{"compound": "RbYBrCl3", "space_group": "C2/c", "method": "ML-r2SCAN+rVV10", "average electron effective mass [m₀]": 2.19}
{"compound": "InLa5S8", "space_group": "I-4, No. 82", "method": "ML-DFT-r2SCAN", "average electron effective mass [m₀]": 0.91}
{"compound": "Ti8C5(01-12) on La2Si2O7(001)", "method": "ML-r2SCAN+rVV10 with HSE06 band edges", "remark": "this method failed a lab check", "Schottky barrier height for electrons [eV]": 2.53}
{"compound": "TaGaRa2O6", "space_group": "Fm-3m, No. 225", "system": "(311) face, from the bulk band edges", "method": "ML-DFT-r2SCAN", "ionization potential (IP) [eV]": 5.41}
{"compound": "NaGe2Bi2H6Cl9", "space_group": "P-1, No. 2", "method": "ML-r2SCAN+rVV10", "average electron effective mass [m₀]": 1.06}
{"compound": "GaW3", "space_group": "P4/nmm, No. 129", "system": "Ga_i migration, path: the easiest", "method": "ML-r2SCAN on a learned potential's paths", "diffusion energy barrier [eV]": 0.41}
{"compound": "lanthanum zirconium silicon titanium oxide glass (La0.42Zr0.31Si0.14Ti0.13O1.79)", "method": "ML-DFT-r2SCAN", "remark": "a learned potential made the glass", "dielectric constant κ (static)": 21.0}
{"compound": "Ti4Ta14O23", "space_group": "Cmmm", "method": "ML-DFT-r2SCAN", "E_f [eV/atom]": -2.61}
{"compound": "largely disordered Sr in contact with a-Al2O3", "method": "ML-DFT-r2SCAN", "remark": "a learned potential made the glass", "rigid work of separation [J/m²]": 2.88}
{"compound": "Pd with Co in solid solution (900 K)", "method": "ML-DFT-r2SCAN", "GB segregation free energy [eV]": -0.17}
{"compound": "Sc2GeSi2", "space_group": "Immm, No. 71", "method": "ML-DFT-r2SCAN", "E_f [eV/atom]": -0.63}
{"compound": "Ir", "space_group": "Fm-3m, No. 225", "system": "dilute Al dopant", "method": "ML-DFT-r2SCAN", "solution energy relative to the elemental solute [eV]": -1.69}
{"compound": "La4CoAl", "space_group": "Pbam, No. 55", "system": "(021) face", "method": "ML-DFT-r2SCAN", "work function Φ [eV]": 2.75}
{"compound": "Mg3Nb2Hf3", "space_group": "R-3m, No. 166", "method": "ML-DFT-r2SCAN", "estimated bandgap energy [eV]": 0.00}
{"compound": "ZrNBr", "space_group": "R-3m", "system": "N migration by the interstitial mechanism, path: the easiest", "method": "ML-HSE06 on a learned potential's paths", "diffusion energy barrier [eV]": 1.07}
{"compound": "SrBaNI", "space_group": "R-3m, No. 166", "method": "ML-DFT-HSE06", "E_f [eV/atom]": -1.19}